triclinic NaAsP₂O₇ (P1), (021)-oriented surface by ML-r2SCAN+rVV10 → ionization potential (IP) 7.37 eV
UO2(SeO4) (P21/c), (101) surface by ML-r2SCAN+rVV10 → ionization potential (IP) 8.69 eV